Calculated results with some random noise added

approximate HSE06 gives the nearest-neighbour pair of a vacant O site and Sn at a site normally held by Hf in monoclinic HfO2 in P21/c a thermodynamic -1/-2 level above the valence band of 5.15 eV. approximate HSE06 gives a single N atom replacing O as a nearest neighbour of a single F atom replacing O in A-La2O3 (remark: F_O–N_O(+3) has rearranged away from the named sites; the host may rearrange around F_O–N_O(+3); F_O–N_O(+2) has rearranged away from the named sites; the host may rearrange around F_O–N_O(+2)) an energy of the +3/+2 transition above the valence band top of 2.04 eV. approximate HSE06 gives the 1NN complex of the Ti-on-Hf substitution with one La atom in place of a host Zr atom in Hf0.5Zr0.5O2 in hafnia's polar orthorhombic form, with Hf and Zr in alternate (001) planes a 0/-1 thermodynamic level (from VBM) of 0.92 eV.